Surrogate-model predictions

Q: What does ML-r²SCAN+rVV10 give for P63/mmc Ti3SiC2(0001) on P-3m1 Ta2C(0001)?
A: The W_sep is 6.07 J/m^2.

Q: What does ML-r²SCAN+rVV10 give for ThN(100) [Fm3̄m] deposited on NdTe(100) [Fm3̄m]?
A: The W_sep is 1.14 J/m^2.

Q: What does ML-r²SCAN+rVV10 give for Fe(110) on a RuB₂(210) substrate (remark: this method has passed no lab check, and failed one on pairs that react)?
A: The W_sep is 3.85 J/m^2.

Task: estimate the ML-r²SCAN+rVV10 result for TaB₂(101̄1) [P6/mmm] deposited on InP(110) [F4̄3m] (remark: this method failed a lab check: work of separation).
Answer: W_sep 1.47 J/m^2

Q: What does ML-r²SCAN+rVV10 give for Y(0001) on Al2O3(11−20) (corundum structure) (remark: this method failed a lab check: a work of adhesion's change between two substrates)?
A: The W_sep is 2.18 J/m^2.

Q: What does ML-r²SCAN+rVV10 give for Cu₂SnTe₃(121) [Imm2] deposited on Zn₂PN₃(100) [Cmc2₁] (remark: this method failed a lab check: work of separation)?
A: The W_sep is 0.69 J/m^2.

Task: estimate the ML-r²SCAN+rVV10 result for Pm-3m ZrRh3(110) on Cmcm YGe(001).
Answer: W_sep 3.87 J/m^2

Q: What does ML-r²SCAN+rVV10 give for Pm-3n Nb3Au(100) on P21212 Pd7Se4(010)?
A: The W_sep is 3.97 J/m^2.

Q: What does ML-r²SCAN+rVV10 give for I41/amd YSi2(001) on P63/mmc VP(10-10)?
A: The W_sep is 2 J/m^2.

Task: estimate the ML-r²SCAN+rVV10 result for Mo₂C(010) [Pbcn] deposited on HfB₂(0001) [P6/mmm].
Answer: W_sep 5.24 J/m^2

Task: estimate the ML-r²SCAN+rVV10 result for Fm-3m Cu(111) on Pnma TiSi(110).
Answer: W_sep 2.68 J/m^2

Q: What does ML-r²SCAN+rVV10 give for MoN(101̄0) [P6₃mc] deposited on Cu₃Au(100) [Pm3̄m]?
A: The W_sep is 3.07 J/m^2.

Q: What does ML-r²SCAN+rVV10 give for YB₂(112̄0) [P6/mmm] deposited on AlInP₂(100) [P4̄m2] [zincblende (110)] (remark: this method failed a lab check: work of separation)?
A: The W_sep is 2.5 J/m^2.

Task: estimate the ML-r²SCAN+rVV10 result for NdSe(100) [Fm3̄m] deposited on CaCrO₄(101) [I4₁/amd] (remark: this method failed a lab check: work of separation).
Answer: W_sep 1.85 J/m^2

Q: What does ML-r²SCAN+rVV10 give for Pt(001) on AlN(10−10) (wurtzite structure) (remark: this method failed its lab check)?
A: The W_sep is 3.04 J/m^2.

Task: estimate the ML-r²SCAN+rVV10 result for Au(111) on a Ti₂N(101) substrate (remark: this method has passed no lab check, and failed one on pairs that react).
Answer: W_sep 3.04 J/m^2

Task: estimate the ML-r²SCAN+rVV10 result for Cu₁₅Si₄(100) [I4̄3d] deposited on LaSe(100) [Fm3̄m].
Answer: W_sep 1.78 J/m^2

Task: estimate the ML-r²SCAN+rVV10 result for P63/mmc InGaO3(0001) on R-3 CrBr3(0001).
Answer: W_sep 0.28 J/m^2

Q: What does ML-r²SCAN+rVV10 give for TiN(100) [Fm3̄m] deposited on Ti₄O₅(001) [I4/m]?
A: The W_sep is 1.59 J/m^2.

Task: estimate the ML-r²SCAN+rVV10 result for Fd-3m LuRh2(111) on Pm-3m LiTl(100).
Answer: W_sep 2.37 J/m^2

Task: estimate the ML-r²SCAN+rVV10 result for LuIr₂(111) [Fd3̄m] deposited on MnPS₃(001) [C2/m] (remark: this method failed a lab check: work of separation).
Answer: W_sep 1.86 J/m^2

Q: What does ML-r²SCAN+rVV10 give for PrB₆(111) [Pm3̄m] deposited on Zr₃O(0001) [R3̄c]?
A: The W_sep is 3.75 J/m^2.

Q: What does ML-r²SCAN+rVV10 give for HfB₂(101̄1) [P6/mmm] deposited on PrMg₂(100) [Fd3̄m]?
A: The W_sep is 2.73 J/m^2.

Q: What does ML-r²SCAN+rVV10 give for Fddd TiSi2(001) on Pa-3 PdAs2(111)?
A: The W_sep is 2.84 J/m^2.

Q: What does ML-r²SCAN+rVV10 give for PdCu₃(111) [Pm3̄m] deposited on MgPd(111) [Pm3̄m]?
A: The W_sep is 2.9 J/m^2.

Q: What does ML-r²SCAN+rVV10 give for ZnTe(111)B [F4̄3m] deposited on BN(111)B [F4̄3m]?
A: The W_sep is 1.2 J/m^2.

Q: What does ML-r²SCAN+rVV10 give for RuAl(110) on an YF₃(010) substrate (remark: this method failed a lab check: a work of adhesion's change between two substrates)?
A: The W_sep is 0.42 J/m^2.

Q: What does ML-r²SCAN+rVV10 give for GaN(110) [F4̄3m] deposited on PbTe(100) [Fm3̄m]?
A: The W_sep is 1.06 J/m^2.

Task: estimate the ML-r²SCAN+rVV10 result for FeAl₃Si₂(001) [Pbcn] deposited on Al(110) [Fm3̄m].
Answer: W_sep 2.19 J/m^2

Q: What does ML-r²SCAN+rVV10 give for ThP(100) [Fm3̄m] deposited on NdCd(100) [Pm3̄m]?
A: The W_sep is 1.75 J/m^2.

Q: What does ML-r²SCAN+rVV10 give for Ni₂Si(100) [Pnma] deposited on MgSiN₂(010) [Pna2₁] (remark: this method failed a lab check: work of separation)?
A: The W_sep is 2.37 J/m^2.

Task: estimate the ML-r²SCAN+rVV10 result for LaS(100) [Fm3̄m] deposited on MgB₂(101̄1) [P6/mmm].
Answer: W_sep 1.29 J/m^2